Machine-learning estimates, not calculations

P63/mmc Nb2AlC(0001) on P4/mmm Ca3BN3(110) was studied in ML-estimated r²SCAN+rVV10 (remark: this method failed a lab check: work of separation), where its work per unit area to separate the interface into two free surfaces equals 2.2 J m-2. Within ML-estimated r²SCAN+rVV10, Pmmn TaNi3(001) on C2/c PrNbO4(22-1) (remark: this method failed a lab check: work of separation) is found to have a work per unit area to separate the interface into two free surfaces of 1.7 J m-2. Within ML-estimated r²SCAN+rVV10, CuAlTe2(001) [I-42d] covered by ZrSiO4(110) [I4_1/amd] is found to have a work per unit area to separate the interface into two free surfaces of 0.2 J m-2. Within ML-estimated r²SCAN+rVV10, Ni3P(110) [I-4] covered by Gd2BiO2(103) [I4/mmm] is found to have a work per unit area to separate the interface into two free surfaces of 1.5 J m-2.